Machine-learning estimates, not calculations

{"compound": "NiAl(110)/Ti-terminated Ti2SnC(0001) interface", "method": "ML-r2SCAN+rVV10", "remark": "this method has passed no lab check, and failed one on pairs that react", "ideal work of separation (W_sep) [J/m2]": 4.13}
{"compound": "Pbam Pb3O4(100) on Fm-3m Ar(100)", "method": "ML-r2SCAN+rVV10", "separation work [J/m2]": 0.14}
{"compound": "cubic Ag(110) on a hexagonal WC(10-10) substrate", "method": "ML-r2SCAN+rVV10", "separation work [J/m2]": 2.24}
{"compound": "cubic PtSn2(111) on a cubic PrH2(111) substrate", "method": "ML-r2SCAN+rVV10", "separation work [J/m2]": 1.26}
{"compound": "cubic LuMg(110) on a trigonal Ti6O(0001) substrate", "method": "ML-r2SCAN+rVV10", "separation work [J/m2]": 3.21}
{"compound": "cubic VIr3(110) on an orthorhombic MgSiN2(010) substrate", "method": "ML-r2SCAN+rVV10", "remark": "this method failed a lab check: work of separation", "separation work [J/m2]": 2.57}
{"compound": "C2/c GdNbO4(110) on R-3m KErTe2(10-14)", "method": "ML-r2SCAN+rVV10", "separation work [J/m2]": 0.79}
{"compound": "cubic Mo3Si(100) on a rhombohedral La4Ti3O12(10-14) substrate", "method": "ML-r2SCAN+rVV10", "remark": "this method failed a lab check: work of separation", "separation work [J/m2]": 1.46}
{"compound": "P-6m2 TaN(10-10) on Pnma PtSi(100)", "method": "ML-r2SCAN+rVV10", "separation work [J/m2]": 1.9}
{"compound": "tetragonal RuO2(100) on an orthorhombic NiSi(001) substrate", "method": "ML-r2SCAN+rVV10", "separation work [J/m2]": 2.58}
{"compound": "rhombohedral Sb(0001) on a tetragonal Cu2HgGeS4(110) substrate", "method": "ML-r2SCAN+rVV10", "remark": "this method failed a lab check: work of separation", "separation work [J/m2]": 0.42}
{"compound": "orthorhombic SnS(100) on a trigonal CaMg2N2(0001) substrate", "method": "ML-r2SCAN+rVV10", "separation work [J/m2]": 0.55}
{"compound": "cubic LaB6(111) on an orthorhombic BaI2(001) substrate", "method": "ML-r2SCAN+rVV10", "remark": "this method failed a lab check: work of separation", "separation work [J/m2]": 0.5}
{"compound": "R-3m Ti8C5(0001) on P63/mmc Pt2B(0001)", "method": "ML-r2SCAN+rVV10", "separation work [J/m2]": 6.25}
{"compound": "monoclinic ScTaO4(010) on a hexagonal ZnO(10-10) substrate", "method": "ML-r2SCAN+rVV10", "separation work [J/m2]": 1.88}
{"compound": "cubic ScNiSb(100) on a cubic InP(100) substrate", "method": "ML-r2SCAN+rVV10", "separation work [J/m2]": 2.19}